P-3m1 PtS2(0001) on R-3m YOF(0001) by ML-r2SCAN+rVV10 with HSE06 band edges => hole barrier from PtS2 into YOF 1.41 eV
film of K2PtS2 (001) on SnSb2Te4 (0001) by ML-r2SCAN+rVV10 with HSE06 band edges => hole barrier from K2PtS2 into SnSb2Te4 0.03 eV
film of KHoS2 (10-14) on Pb3O4 (100) by ML-r2SCAN+rVV10 with HSE06 band edges (remark: 4f levels left out) => hole barrier from KHoS2 into Pb3O4 0.62 eV
film of Bi2Te3 (0001) on Si (110) by ML-r2SCAN+rVV10 with HSE06 band edges => hole barrier from Bi2Te3 into Si -0.13 eV
film of Ca2Ta2O7 (110) on GaAs (110) by ML-r2SCAN+rVV10 with HSE06 band edges => hole barrier from Ca2Ta2O7 into GaAs -2.05 eV
Fm-3m Ar(111) on I41/a CaZnF4(112) by ML-r2SCAN+rVV10 with HSE06 band edges => hole barrier from Ar into CaZnF4 -0.83 eV
film of ScPO4 (110) on SrN2O6 (100), fit 2 by ML-r2SCAN+rVV10 with HSE06 band edges => hole barrier from ScPO4 into SrN2O6 0.47 eV
film of La2TiO5 (001) on KErTe2 (10-11) by ML-r2SCAN+rVV10 with HSE06 band edges (remark: 4f levels left out) => hole barrier from La2TiO5 into KErTe2 -2.38 eV
film of AlAs (110) on CdTe (100) by ML-r2SCAN+rVV10 with HSE06 band edges => hole barrier from AlAs into CdTe -0.29 eV
film of CdGeAs2 (100) on BAs (110) by ML-r2SCAN+rVV10 with HSE06 band edges => hole barrier from CdGeAs2 into BAs 0.01 eV
film of NiO (100) on Si (111), fit 4 by ML-r2SCAN+rVV10 with HSE06 band edges => hole barrier from NiO into Si -1.63 eV
film of BaTe (100) on ZnGeN2 (010) by ML-r2SCAN+rVV10 with HSE06 band edges => hole barrier from BaTe into ZnGeN2 1.14 eV
film of BiGaO3 (001) on InTaO4 (110) by ML-r2SCAN+rVV10 with HSE06 band edges => hole barrier from BiGaO3 into InTaO4 1.33 eV
P4/mmm K2PtCl4(001) on Pmn21 Cu2ZnSiS4(010) by ML-r2SCAN+rVV10 with HSE06 band edges => hole barrier from K2PtCl4 into Cu2ZnSiS4 0.92 eV
film of TbN (100) on hexagonal MoTe2 (0001), fit 2 by ML-r2SCAN+rVV10 with HSE06 band edges (remark: 4f levels left out) => hole barrier from TbN into MoTe2 0.68 eV
R-3m CuCrO2(1-102) on Pm-3m NiTiO3(100) by ML-r2SCAN+rVV10 with HSE06 band edges => hole barrier from CuCrO2 into NiTiO3 1.12 eV